Values estimated by a neural network for real and hypothetical materials.

Q: What does ML-r²SCAN give for the Al₃CoFe(111) surface [Cmmm, No. 65]?
A: The work function Φ is 4.31 eV.